monoclinic Ta2VPd5Se5 (space group Cm)
functional: ML-r2SCAN
plasma energy ħω_p: 1.51 eV

monoclinic NaLiNb2O6 (space group C2/m)
functional: ML-r2SCAN
ε_∞ (r2SCAN): 3.67

CaY2HfSe6 (space group Fdd2)
functional: ML-r2SCAN
shear modulus of elasticity: 27.3 GPa

monoclinic strontium aluminate(100) surface (space group P21/m)
functional: ML-r2SCAN
ionization potential: 4.20 eV

orthorhombic Mg2Hf2Cd(114) surface (space group Immm)
functional: ML-r2SCAN
WF: 3.89 eV

monoclinic lithium orthotantalate(110) surface (space group P2/c), from the bulk band edges
functional: ML-r2SCAN
ionization potential: 6.75 eV

K6Zn2Ni4H13 (space group Cmmm)
functional: ML-r2SCAN
formation energy from the elements: -0.20 eV/atom

CuAl2(211) deposited on SiC2N4(100)
functional: ML-r²SCAN+rVV10 with HSE06 band edges
remark: this method failed a lab check
Schottky barrier height for electrons: 2.85 eV